- amorphous InN on 4H-SiC: ML-r²SCAN with hybrid band edges (remark: a learned potential made the glass; this method failed a lab check) electron tunneling barrier -1.8 eV
- amorphous Be0.9Ti0.1O1.1 on InAlAs2: ML-r²SCAN with hybrid band edges (remark: a learned potential made the glass; this method failed a lab check) electron tunneling barrier 1.9 eV
- a-Y0.7Ba0.3O0.98N0.25 on an InGaSb2 substrate: ML-r²SCAN with hybrid band edges (remark: a learned potential made the glass; this method failed a lab check) electron tunneling barrier 1.9 eV
- a-Si0.9Ga0.1O1.95 on a GaSb substrate: ML-r²SCAN with hybrid band edges (remark: a learned potential made the glass; this method failed a lab check) electron tunneling barrier 3.4 eV
- a-Sc0.5Y0.5O1.09N0.27 on a Si substrate: ML-r²SCAN with hybrid band edges (remark: a learned potential made the glass; this method failed a lab check) electron tunneling barrier 1.4 eV
- amorphous Hf0.6Sc0.4O1.1N0.47 on GaN: ML-r²SCAN with hybrid band edges (remark: a learned potential made the glass; this method failed a lab check) electron tunneling barrier 1.1 eV
- a-Sc2Zr2O7 on a 4H-SiC substrate: ML-r²SCAN with hybrid band edges (remark: a learned potential made the glass; this method failed a lab check) electron tunneling barrier 0.4 eV
- a-Al0.8Y0.2O1.5 on a Ge substrate: ML-r²SCAN with hybrid band edges (remark: a learned potential made the glass; this method failed a lab check) electron tunneling barrier 2.8 eV
- a-Al0.6Nb0.4O1.9 on a MoS2 monolayer substrate: ML-r²SCAN with hybrid band edges (remark: a learned potential made the glass; this method failed a lab check) electron tunneling barrier 1.1 eV
- a-Ga0.6Ca0.4O1.11N0.12 on an InGaAs2 substrate: ML-r²SCAN with hybrid band edges (remark: a learned potential made the glass; this method failed a lab check) electron tunneling barrier 1.5 eV
- amorphous P0.7Mg0.3O2.05 on GaN: ML-r²SCAN with hybrid band edges (remark: a learned potential made the glass; this method failed a lab check) electron tunneling barrier 4.4 eV
- a-AlO0.33N0.78 on a WSe2 monolayer substrate: ML-r²SCAN with hybrid band edges (remark: a learned potential made the glass; this method failed a lab check) electron tunneling barrier 0.9 eV
- a-Hf0.6La0.4O1.8 on a 4H-SiC substrate: ML-r²SCAN with hybrid band edges (remark: a learned potential made the glass; this method failed a lab check) electron tunneling barrier 0.6 eV
- a-Al2Sr2O5 on a 4H-SiC substrate: ML-r²SCAN with hybrid band edges (remark: a learned potential made the glass; this method failed a lab check) electron tunneling barrier 0.6 eV
- a-Si0.7P0.3O1.84N0.2 on a GaN substrate: ML-r²SCAN with hybrid band edges (remark: a learned potential made the glass; this method failed a lab check) electron tunneling barrier 4.0 eV
- a-La0.7Y0.3O1.5 on an InGaAs2 substrate: ML-r²SCAN with hybrid band edges (remark: a learned potential made the glass; this method failed a lab check) electron tunneling barrier 2.7 eV
- a-Si0.8Ga0.2O1.9 on a WSe2 monolayer substrate: ML-r²SCAN with hybrid band edges (remark: a learned potential made the glass; this method failed a lab check) electron tunneling barrier 1.3 eV
- a-Sc2Zr2O7 on a Ge substrate: ML-r²SCAN with hybrid band edges, after melting in r²SCAN (remark: this method failed a lab check) electron tunneling barrier 2.4 eV
- amorphous Ta0.8B0.2O2.3 on GaN: ML-r²SCAN with hybrid band edges (remark: a learned potential made the glass; this method failed a lab check) electron tunneling barrier 1.3 eV
- a-Hf0.8Zn0.2O1.8 on a WSe2 monolayer substrate: ML-r²SCAN with hybrid band edges (remark: a learned potential made the glass; this method failed a lab check) electron tunneling barrier 1.5 eV
- amorphous AlNbO4 on GaN: ML-r²SCAN with hybrid band edges (remark: a learned potential made the glass; this method failed a lab check) electron tunneling barrier 1.3 eV
- a-Ba0.7La0.3O2.2 on a WSe2 monolayer substrate: ML-r²SCAN with hybrid band edges (remark: a learned potential made the glass; this method failed a lab check) electron tunneling barrier 2.7 eV
- a-Zr0.9Dy0.1O1.95 on a 4H-SiC substrate: ML-r²SCAN with hybrid band edges (remark: a learned potential made the glass; this method failed a lab check; 4f levels left out) electron tunneling barrier 0.3 eV
- a-La0.7Nb0.3O1.8 on a GaN substrate: ML-r²SCAN with hybrid band edges (remark: a learned potential made the glass; this method failed a lab check) electron tunneling barrier 1.6 eV
- a-PrYO3 on a SiGe3 substrate: ML-r²SCAN with hybrid band edges (remark: a learned potential made the glass; this method failed a lab check; 4f levels left out) electron tunneling barrier 2.3 eV
- amorphous Y0.6Al0.4O1.09N0.27 on GaAs: ML-r²SCAN with hybrid band edges (remark: a learned potential made the glass; this method failed a lab check) electron tunneling barrier 1.7 eV
- amorphous Be0.5Hf0.5O0.91N0.39 on GaN: ML-r²SCAN with hybrid band edges (remark: a learned potential made the glass; this method failed a lab check) electron tunneling barrier 1.5 eV
- a-Gd0.6Si0.4O1.7 on a 4H-SiC substrate: ML-r²SCAN with hybrid band edges (remark: a learned potential made the glass; this method failed a lab check) electron tunneling barrier 1.4 eV
- a-Pr0.7In0.3O1.5 on a Ge substrate: ML-r²SCAN with hybrid band edges (remark: a learned potential made the glass; this method failed a lab check; 4f levels left out) electron tunneling barrier 1.6 eV
- amorphous Ga2O3 on InAlAs2: ML-r²SCAN with hybrid band edges (remark: a learned potential made the glass; this method failed a lab check) electron tunneling barrier -0.4 eV
- a-Ga0.8Ti0.2O1.6 on a GaN substrate: ML-r²SCAN with hybrid band edges (remark: a learned potential made the glass; this method failed a lab check) electron tunneling barrier 0.9 eV
- a-Y0.7Si0.3O1.65 on an InGaAs2 substrate: ML-r²SCAN with hybrid band edges (remark: a learned potential made the glass; this method failed a lab check) electron tunneling barrier 3.2 eV